| Compound | Theory | Remark | Static dielectric constant |
|---|---|---|---|
| amorphous Si47C36Zn17 oxide | ML-r2SCAN | a learned potential made the glass | 4.83 |
| ZnTeSe glass (atomic ratio Zn:Te:Se = 18:54:28) | ML-r2SCAN | a learned potential made the glass | 24.9 |
| amorphous Al51Ba23Si18Hf8 oxynitride with 36% N | ML-r2SCAN | a learned potential made the glass | 11.2 |
| In–Sn–Si–O glass (18.2 at.% In, 16.7 at.% Sn, 1.5 at.% Si and 63.6 at.% O) | ML-r2SCAN | a learned potential made the glass | 15.1 |
| Bi–Nb–O–N glass (32.5 at.% Bi, 9.7 at.% Nb, 27.1 at.% O and 30.6 at.% N) | ML-r2SCAN | a learned potential made the glass | 31.1 |
| amorphous Si59Ca41 oxynitride with 90% N | ML-r2SCAN | a learned potential made the glass | 11.8 |
| Al–Ca–Zr–O–N glass (23.7 at.% Al, 17.4 at.% Ca, 3.6 at.% Zr, 45.9 at.% O and 9.4 at.% N) | ML-r2SCAN | a learned potential made the glass | 11.8 |
| La–Y–Si–O glass (24.3 at.% La, 7.3 at.% Y, 6.9 at.% Si and 61.4 at.% O) | ML-r2SCAN | a learned potential made the glass | 20.9 |
| amorphous Si63Al15B13Zr9 oxide | ML-r2SCAN | a learned potential made the glass | 4.87 |
| amorphous In25As4Te71 | ML-r2SCAN | a learned potential made the glass | 27.8 |
| Sn–Ge–Al–O glass (20.8 at.% Sn, 8.5 at.% Ge, 4.8 at.% Al and 65.9 at.% O) | ML-r2SCAN | a learned potential made the glass | 12.5 |
| InSnGeTe glass (atomic ratio In:Sn:Ge:Te = 24:12:23:41) | ML-r2SCAN | a learned potential made the glass | 33.9 |
| Si–Y–O–N glass (30.4 at.% Si, 9.6 at.% Y, 30 at.% O and 30 at.% N) | ML-r2SCAN | a learned potential made the glass | 10.0 |
| Si–Mg–O–N glass (32 at.% Si, 6.6 at.% Mg, 43 at.% O and 18.4 at.% N) | ML-r2SCAN | a learned potential made the glass | 6.33 |
| GeAsTeSe glass (atomic ratio Ge:As:Te:Se = 34:19:21:26) | ML-r2SCAN | a learned potential made the glass | 17.3 |
| amorphous Ta55Ge45 oxynitride with 35% N | ML-r2SCAN | a learned potential made the glass | 16.1 |